Estimates for ideal, clean interfaces

crystal	theory	work of separation [J/m²]
magnesium(101̄0) [P6₃/mmc]/VRh₃(110) [Pm3̄m] junction	surrogate r2SCAN+rVV10	3.5
dysprosium(0001) [P6₃/mmc]/cobalt monogermanide (001) [C2/m] junction	surrogate r2SCAN+rVV10	3.8